Estimates for ideal, clean interfaces

## orthorhombic VB(111) on cubic Ta(100)
ML-r²SCAN+rVV10 results
separation work: 5.05 J/m²

## cubic YZn(100) on cubic Ge(110)
ML-r²SCAN+rVV10 results
remark: this method failed a lab check: work of separation
separation work: 2.81 J/m²

## monoclinic InTaO4(010) on orthorhombic Ag2BaSnS4(001)
ML-r²SCAN+rVV10 results
separation work: 0.61 J/m²

## cubic SrHg(111) on cubic LaRh2(111)
ML-r²SCAN+rVV10 results
separation work: 2.2 J/m²

## P4/nmm LaOBr(001) on Cmc21 BaMgF4(010)
ML-r²SCAN+rVV10 results
separation work: 0.36 J/m²

## cubic CoSi(100) on tetragonal ZrAl3(001)
ML-r²SCAN+rVV10 results
separation work: 3.04 J/m²

## hexagonal Mo2GaC(0001) on tetragonal Cr5B3(101)
ML-r²SCAN+rVV10 results
separation work: 5.77 J/m²

## rhombohedral Ti5Al2C3(0001) on orthorhombic Rb2S3(110)
ML-r²SCAN+rVV10 results
remark: this method failed a lab check: work of separation
separation work: 1.95 J/m²

## cubic Al(110) on cubic MgAu(110)
ML-r²SCAN+rVV10 results
separation work: 1.76 J/m²

## I4/mmm La2BiO2(101) on I4/mmm MoSi2(101)
ML-r²SCAN+rVV10 results
separation work: 1.54 J/m²

## hexagonal MoN(10-11) on cubic Pt(111)
ML-r²SCAN+rVV10 results
separation work: 3.67 J/m²

## tetragonal RbAlF4(001) on rhombohedral IrF3(10-14)
ML-r²SCAN+rVV10 results
separation work: 0.28 J/m²

## trigonal TiSe2(0001) on cubic KCl(100)
ML-r²SCAN+rVV10 results
remark: this method failed a lab check: work of separation
separation work: 0.23 J/m²

## cubic TmTl(110) on tetragonal CuBS2(101)
ML-r²SCAN+rVV10 results
remark: this method failed a lab check: work of separation
separation work: 1.97 J/m²

## orthorhombic Ag2BaSnSe4(001) on rhombohedral RbTmO2(10-14)
ML-r²SCAN+rVV10 results
separation work: 0.54 J/m²

## tetragonal MnPt(101) on cubic PbF2(111)
ML-r²SCAN+rVV10 results
remark: this method failed a lab check: work of separation
separation work: 0.86 J/m²

## hexagonal HfB2(10-11) on tetragonal Mo3B2(100)
ML-r²SCAN+rVV10 results
separation work: 4.36 J/m²

## hexagonal SrAg5(0001) on cubic CoSi2(111)
ML-r²SCAN+rVV10 results
separation work: 2.17 J/m²

## cubic LaCd(110) on cubic YbIn(100)
ML-r²SCAN+rVV10 results
separation work: 2.04 J/m²

## trigonal Te(10-10) on monoclinic PbTi3O7(100)
ML-r²SCAN+rVV10 results
separation work: 0.29 J/m²

## hexagonal WC(11-20) on hexagonal Tc(10-11)
ML-r²SCAN+rVV10 results
separation work: 6.09 J/m²

## orthorhombic Ti6Ge5(010) on cubic YB12(100)
ML-r²SCAN+rVV10 results
separation work: 3.22 J/m²

## orthorhombic V3B4(001) on cubic YSb(100)
ML-r²SCAN+rVV10 results
separation work: 3.08 J/m²

## tetragonal PdHg(111) on cubic YSe(100)
ML-r²SCAN+rVV10 results
separation work: 1.92 J/m²

## Sr(001) on NiGe(011) (MnP structure)
ML-r²SCAN+rVV10 results
remark: this method has passed no lab check, and failed one on pairs that react
ideal work of separation (W_sep): 2.05 J/m²

## I4/mcm CuAl2(110) on P63/mmc Hf3Al3C5(0001)
ML-r²SCAN+rVV10 results
separation work: 2.44 J/m²

## tetragonal Sn(110) on tetragonal V3B2(110)
ML-r²SCAN+rVV10 results
separation work: 3.39 J/m²

## hexagonal NiSb(10-11) on rhombohedral KSmS2(10-14)
ML-r²SCAN+rVV10 results
remark: this method failed a lab check: work of separation
separation work: 1.01 J/m²

## Rh(111) on HfC(001) (rock salt structure)
ML-r²SCAN+rVV10 results
remark: this method has passed no lab check, and failed one on pairs that react
ideal work of separation (W_sep): 3.8 J/m²

## Cmcm YGe3(010) on Pm-3m CsBr(100)
ML-r²SCAN+rVV10 results
remark: this method failed a lab check: work of separation
separation work: 0.57 J/m²

## cubic TbZn(111) on hexagonal MoSe2(0001)
ML-r²SCAN+rVV10 results
remark: this method failed a lab check: work of separation
separation work: 1.63 J/m²

## hexagonal Sc5Ge3(0001) on InSe(0001) [P-6m2]
ML-r²SCAN+rVV10 results
remark: this method failed a lab check: work of separation
separation work: 1.9 J/m²